# Output of a DFT surrogate (not first-principles results)

* monoclinic PbMnI₄ [C2/m]: ML-r²SCAN+U+rVV10 estimated band gap 2.70 eV
* a-AlOxNy (O:N = 79:21): ML-r²SCAN (remark: a learned potential made the glass) dielectric constant κ (static) 8.9
* tetragonal KSr₃Ti₂Ta₂O₁₂(201) [P4/mmm]: ML-r²SCAN surface energy σ 1.32 J/m²
* Mg₀.₆₈₇₅Zn₀.₃₁₂₅Te–Hg₀.₄₃₇₅Zn₀.₅₆₂₅Te heterointerface on CdTe(001): ML-HSE06+SOC (remark: this method failed a lab check) CBO (Zn₀.₅₆₂₅Hg₀.₄₃₇₅Te relative to Zn₀.₃₁₂₅Mg₀.₆₈₇₅Te) -1.06 eV
* triclinic NaPH [P1]: ML-r²SCAN+rVV10 average electron effective mass 0.51 m_e
* Pd with Br in solid solution (700 K): ML-r²SCAN segregation free energy at grain boundaries (ΔF_seg) -0.74 eV
* amorphous SiO₂/HfO₂ gate stack with 75% Y–25% Tl oxide dipole layer: ML-r²SCAN (remark: a learned potential made the glass; this method failed a lab check; the HfO2 is largely crystalline) Vt shift -0.619 V
* cubic Sr₃Ge₅S₁₂ [Ia3̄d], pair of Ge_Sr and Sr_Ge antisite defects, charge: 0: ML-r²SCAN+rVV10 antisite pair formation energy (nearby sites) 1.74 eV
* Cr2Si [I4/mmm], Cr migration by the interstitial mechanism, path: the easiest: ML-r²SCAN on a learned potential's paths Em 0.45 eV
* amorphous Sb52Si5Te43: ML-r²SCAN with HSE06's shift (remark: a learned potential made the glass; this method failed a lab check) estimated Eg (Tauc) 0.47 eV
* tetragonal K₆Na₄YBiF₁₈ [I4̄m2]: ML-HSE estimated band gap 3.30 eV
* orthorhombic AcNpO₄ [Cmc2₁]: ML-r²SCAN high-frequency dielectric constant ε∞ (r2SCAN) 4.82
* tetragonal PdBi₄ [P4/nbm]: ML-r²SCAN+rVV10 estimated band gap 0.00 eV
* hexagonal SrYScO₄ [P6̄2m], Oᵢ center: ML-r²SCAN with HSE06 band edges (remark: further charges may be stable) (+/0) CTL above the VBM 0.65 eV
* tetragonal Sc₂AsSe(110) [P4/mmm]: ML-r²SCAN surface energy σ 0.61 J/m²
* NaSb₀.₂₅Nb₀.₇₅O₃–AgTaO₃ heterointerface on Ca₀.₅Pb₀.₅TiO₃(001): an ML model of a dielectric-dependent hybrid+SOC (remark: this method failed a lab check) VBO (NaNb₀.₇₅Sb₀.₂₅O₃ relative to AgTaO₃) -0.95 eV